These calculated values have been blurred a little, so none is exact.

In the case of Sb₂S₃ (101) (Pnma) with a NiSi₂ (110) (Fm3̄m) overlayer (remark: this method failed a lab check: work of separation), the work per unit area to separate the interface into two free surfaces from approximate r²SCAN+rVV10 is about 0.7 J m⁻².
As for the indium-lithium pair (In(Si)–Liᵢ) in diamond cubic silicon (Fd3̄m), the pairing energy ((In(Si)–Liᵢ)⁰ formed from In(Si)¹⁻ + Liᵢ¹⁺, > 0 is attractive) with approximate r2SCAN meta-GGA comes out at 0.7 eV.
For the Ge–InₓAl₁₋ₓP (x = 0.3125) heterointerface on Ge(110), the valence band discontinuity ΔE_v (positive if higher in Ge) expected from approximate HSE06 with spin–orbit coupling is 1.5 eV.
Method: approximate HSE06 hybrid DFT; property: energy barrier for migration along [0 1 0]; structure: diffusion of oxygen-site nitrogen via oxygen vacancies in β-gallium oxide (C2/m, charge state -1); value: 3.75 eV.
Note on the beryllium-magnesium pair (BeSi–MgSi) in 4H-silicon carbide (P6₃mc): pairing energy ((Be(Si)–Mg(Si))³⁻ formed from Be(Si)²⁻ + Mg(Si)¹⁻, > 0 is attractive) with approximate HSE06 hybrid DFT is -0.49 eV.
[approximate HSE06 with spin–orbit coupling] The conduction band discontinuity ΔE_c (positive if higher in In₀.₁₂₅Ga₀.₈₇₅As) for the InₓGa₁₋ₓP (x = 0.9375)–InₓGa₁₋ₓAs (x = 0.125) heterointerface on InP(001) is about -0.2 eV.
For the nitrogen-titanium pair (NO–TiZr) in m-zirconia, the approximate PBE0 trap level E_t − E_v (3+/2+) is 2.1 eV.
For diffusion of ruthenium-site zirconium via ruthenium vacancies in hcp ruthenium (P6₃/mmc), the approximate r2SCAN meta-GGA binding energy of the solute-vacancy pair (positive when bound) is 0.4 eV.
[approximate HSE06 hybrid DFT] The trap depth E_c − E_t (3+/2+) for the oxygen-nitrogen pair (O(N)–Nᵢ) in wurtzite aluminum nitride (P6₃mc) (remark: O_N–N_i(+3) is lower with its parts further apart; the host may rearrange around O_N–N_i(+3); O_N–N_i(+2) is lower with its parts further apart; the host may rearrange around O_N–N_i(+2)) is about 4.86 eV.
The value we adopt for the approximate r2SCAN meta-GGA trap level E_t − E_v (5+/4+) of Al on Si's site next to Si on C's site in 4H-SiC (P63mc) (remark: Al_Si–Si_C(+5) may not be converged; Al_Si–Si_C(+4) may not be converged) is 0.6 eV.
If you need the change in the band discontinuities ΔE_v and ΔE_c (In₀.₅Ga₀.₅As minus InP) for a substitutional Sb impurity (As or P site) at the In₀.₅Ga₀.₅As/InP(001) interface (areal density 1.43 × 10¹⁴ cm⁻²), approximate r2SCAN meta-GGA gives about 0.03 eV.
With the approximate r2SCAN meta-GGA functional, the trap level E_t − E_v (1−/2−) for the strontium-zirconium pair (SrLa–ZrLa) in hexagonal lanthanum oxide (P3̄m1) (remark: the host may rearrange around Sr_La–Zr_La(-1)) works out to 4.05 eV.
Property: energy change on moving the impurity from the interior of GaAs to the interior of In₀.₂₅Ga₀.₇₅As; system: Si in place of Ga or In at the interface of In0.25Ga0.75As on GaAs(001) (1.56×10¹⁴ per cm²); approximate r2SCAN meta-GGA value: about -0.21 eV.
Question: For B on Mg's site next to a vacancy of O in MgO (Fm-3m) (remark: B_Mg–v_O can rearrange into a lower defect), what is the pairing energy ((B(Mg)–V(O))²⁺ formed from B(Mg)¹⁺ + V(O)¹⁺, > 0 is attractive) in approximate r2SCAN meta-GGA? Answer: about 0.42 eV.
This section concerns the H interstitial at the interface between the Ge layer and the underlying Si₀.₂₅Ge₀.₇₅(001) (areal density 1.59 × 10¹⁴ cm⁻²) (remark: the alloy is an ordered stand-in), whose dopant segregation energy (interface minus Ge bulk) in approximate r2SCAN meta-GGA is -0.1 eV.
For reference, the approximate r²SCAN with HSE06 band edges n-SBH for Ir2Si on SiGe(001) is 0.85 eV.
Approximate r2SCAN meta-GGA puts the lowest obtained energy ΔE_min at 4.52 Å defect spacing and charge -1, measured from the closest-pair configuration for the nitrogen-titanium pair (NO–TiZr) in m-zirconia at about -0.12 eV.
Estimated E_seg per defect for a Σ3(112) boundary in molybdenum with one atom removed from the tightest site per 2-fold cell (approximate r2SCAN meta-GGA): about -0.58 eV.
